{"compound": "AlGaSb (Al fraction 0.5625)/InAsSb (Sb fraction 0.4375) heterostructure on a (001) GaSb substrate", "method": "ML-HSE06 with spin–orbit coupling", "remark": "this method failed a lab check", "conduction band lineup (InAs0.5625Sb0.4375 measured from Al0.5625Ga0.4375Sb) [eV]": -1.1}
{"compound": "Li2CdSnSe4", "space_group": "I-4", "method": "ML-r2SCAN+rVV10", "shear modulus G [GPa]": 14}
{"compound": "stack with a mixed oxide of tantalum (50%) and yttrium (50%) between amorphous SiO2 and amorphous HfO2", "method": "ML-DFT-r2SCAN", "remark": "a learned potential made the glass; this method failed a lab check; the HfO2 is largely crystalline", "ΔVT [V]": -0.19}
{"compound": "monolayer SnS2 on PdBi2", "method": "ML-r2SCAN+rVV10", "Wad (unrelaxed) [J/m2]": 0.4}
{"compound": "glassy 53.2Ta2O5–30.3Nb2O5–16.5SiO2 (mol%)", "method": "ML-r2SCAN+rVV10", "remark": "a learned potential made the glass", "mass per unit volume [g/cc]": 5.9}
{"compound": "(01-13)-oriented trigonal CoNi2H surface", "space_group": "P-3m1", "method": "ML-DFT-r2SCAN", "work function [eV]": 4.8}
{"compound": "(110)-oriented cubic Mn2AlSi surface", "space_group": "Pm-3m", "method": "ML-RPBE", "E_ads of CH3 (RPBE) [eV]": 0.7}
{"compound": "Mn5Bi4Te", "space_group": "I4/m", "method": "ML-PBEsol with spin–orbit coupling", "electrical resistivity at 300 K [μΩ-cm]": 45}